Estimated by a model fitted to DFT

- zinc-blende InP (F-43m), vacancy of P next to interstitial Fe: estimated HSE06 pair binding energy ((V_P–Fe_i)⁰ from V_P⁻ + Fe_i⁺, positive = bound) 1.41 eV